Approximate values from a learned model for materials that may not exist.

NbNa2F7 (space group C2/c)
functional: ML-r2SCAN
effective mass (holes): 22 m0

RhFe2TlO6 (space group Cmmm)
functional: ML-r²SCAN+U
effective mass (holes): 2.1 m0